Approximate values: calculated results with some random noise added.

When a pair made of a vacant N site and substitutional O on the N site in GaN is treated with approximate HSE06, the binding energy (> 0 is attractive) for neutral defects is about 1.04 eV.
Going by approximate r2SCAN, the bulk-to-interface segregation energy ΔE_seg (Al₀.₅Ga₀.₅As bulk reference) for the Al₀.₅Ga₀.₅As/GaAs(001) heterojunction with an interfacial H interstitial (1.56×10¹⁴ per cm²) should be about 0.06 eV.
At the approximate HSE06 level, the binding energy (> 0 is attractive) for E_F at the VBM for a pair made of a vacant Zn site and substitutional P on the Te site in ZnTe (remark: the host may rearrange around P_Te–v_Zn(+1); P_Te–v_Zn can rearrange into a lower defect) is about 0.85 eV.
The table lists the approximate r2SCAN donor level (+1/0) above E_v for a pair made of an interstitial H atom and substitutional N on the O site in MgO as -0.01 eV.
